Estimates for ideal, clean interfaces

Calculations on Im-3m Fe(111) on P-3m1 Nd2O2Se(0001) with ML-predicted r2SCAN+rVV10 (remark: this method failed a lab check: work of separation) yield an interface separation energy of 2.07 J m⁻². With ML-predicted r2SCAN+rVV10, we obtain for Cd(0001) bonded to ZrO2(110) (polar orthorhombic hafnia structure) (remark: this method failed a lab check: a work of adhesion's change between two substrates) a work of interfacial separation per unit area of 0.71 J m⁻². Calculations on a film of Rb2S(110) on ZnO(10-10) with ML-predicted r2SCAN+rVV10 yield an interface separation energy of 1.1 J m⁻². Calculations on a film of TaS2(0001) on ScSb(100) with ML-predicted r2SCAN+rVV10 yield an interface separation energy of 0.68 J m⁻². With ML-predicted r2SCAN+rVV10, we obtain for a film of V3S(110) on WC(10-10) an interface separation energy of 4.27 J m⁻². With ML-predicted r2SCAN+rVV10, we obtain for a film of Bi2Al4O9(001) on Ge(100) an interface separation energy of 0.81 J m⁻². Calculations on a film of Al(111) on Nb3Si2(111) with ML-predicted r2SCAN+rVV10 yield an interface separation energy of 3.36 J m⁻². Calculations on a film of RuB2(110) on Ag2O(110) with ML-predicted r2SCAN+rVV10 (remark: this method failed a lab check: work of separation) yield an interface separation energy of 3.12 J m⁻². With ML-predicted r2SCAN+rVV10, we obtain for a film of Mg(0001) on GeS(100) (remark: this method failed a lab check: work of separation) an interface separation energy of 0.6 J m⁻². With ML-predicted r2SCAN+rVV10, we obtain for Fddd TiSi2(001) on Pm-3m HfRu(110) an interface separation energy of 3.89 J m⁻². Calculations on a film of CaTi2O4(001) on bcc W(110) with ML-predicted r2SCAN+rVV10 yield an interface separation energy of 2.29 J m⁻². With ML-predicted r2SCAN+rVV10, we obtain for a film of ZrTe(10-10) on HfRu(111) an interface separation energy of 2.3 J m⁻². With ML-predicted r2SCAN+rVV10, we obtain for P63/mmc Zr(10-11) on P-4m2 InGaSb2(001) [zincblende (100)] (remark: this method failed a lab check: work of separation) an interface separation energy of 2.49 J m⁻². With ML-predicted r2SCAN+rVV10, we obtain for a film of Zr2InN(0001) on ScAs(100) an interface separation energy of 2.81 J m⁻². Calculations on a film of Ba2Nb5O9(001) on LaAsTe(101) with ML-predicted r2SCAN+rVV10 (remark: this method failed a lab check: work of separation) yield an interface separation energy of 0.97 J m⁻². Calculations on a film of Ti2GaC(0001) on tetragonal ZrO2(101) with ML-predicted r2SCAN+rVV10 (remark: this method failed a lab check: work of separation) yield an interface separation energy of 2.56 J m⁻². Calculations on Fd-3m MgIn2S4(100) on P4/nmm BaHI(001) with ML-predicted r2SCAN+rVV10 yield an interface separation energy of 0.23 J m⁻². With ML-predicted r2SCAN+rVV10, we obtain for Pm-3m TiTc(100) on I41md NbAs(101) an interface separation energy of 4.5 J m⁻². Calculations on a film of PdCu3(100) on LiCl(100) with ML-predicted r2SCAN+rVV10 (remark: this method failed a lab check: work of separation) yield an interface separation energy of 0.51 J m⁻². With ML-predicted r2SCAN+rVV10, we obtain for a film of SrNb2O6(010) on SiC(110) [F-43m] an interface separation energy of 1.91 J m⁻². With ML-predicted r2SCAN+rVV10, we obtain for a film of LuNiSb(100) on BaHCl(001) an interface separation energy of 0.96 J m⁻². With ML-predicted r2SCAN+rVV10, we obtain for La(001) bonded to KCl(001) (rock salt type) (remark: this method failed a lab check: a work of adhesion's change between two substrates) a work of interfacial separation per unit area of 0.37 J m⁻². With ML-predicted r2SCAN+rVV10, we obtain for Ti(0001) on HfO2(101) (tetragonal zirconia structure) (remark: this method failed a lab check: a work of adhesion's change between two substrates) a work of interfacial separation per unit area of 2.73 J m⁻². With ML-predicted r2SCAN+rVV10, we obtain for a film of Mo2GaC(0001) on GaAs(111)B (remark: this method failed a lab check: work of separation) an interface separation energy of 3.52 J m⁻². With ML-predicted r2SCAN+rVV10, we obtain for a film of CdSiAs2(101) on CsBr(100) an interface separation energy of 0.36 J m⁻². With ML-predicted r2SCAN+rVV10, we obtain for a film of TiS3(10-1) on Rb2PtCl6(110) an interface separation energy of 0.27 J m⁻². Calculations on Pnnm NiSb2(010) on Pnna GeAsSe(001) with ML-predicted r2SCAN+rVV10 (remark: this method failed a lab check: work of separation) yield an interface separation energy of 0.31 J m⁻². Calculations on a film of NbGa3(001) on In(001) with ML-predicted r2SCAN+rVV10 yield an interface separation energy of 1.76 J m⁻². With ML-predicted r2SCAN+rVV10, we obtain for a film of NbAs(001) on CaZn2P2(0001) (remark: this method failed a lab check: work of separation) an interface separation energy of 2.96 J m⁻². Calculations on a film of Au(111) on CuGaO2(01-12) with ML-predicted r2SCAN+rVV10 (remark: this method failed a lab check: work of separation) yield an interface separation energy of 1 J m⁻². With ML-predicted r2SCAN+rVV10, we obtain for P4/mmm FeNi(100) on Fd-3m Si(100) (remark: this method failed a lab check: work of separation) an interface separation energy of 3.68 J m⁻². Calculations on C2/m TaTe2(20-1) on Cmc21 MoP2(021) with ML-predicted r2SCAN+rVV10 yield an interface separation energy of 0.81 J m⁻².